Estimated by a model fitted to DFT

crystal & functional & remark & work of separation [J m⁻²] \\
\hline
HoMg(100) grown on Ti(0001) & estimated r²SCAN+rVV10 & - & 2.9 \\
Nb6C5(11-1) grown on SrY2O4(100) & estimated r²SCAN+rVV10 & this method failed a lab check: work of separation & 1.1 \\
V3Sn(110) grown on CoAl(110) & estimated r²SCAN+rVV10 & - & 4.6 \\
TiAlN2(110) [rock salt (100)] grown on SrTe(100) & estimated r²SCAN+rVV10 & this method failed a lab check: work of separation & 0.5 \\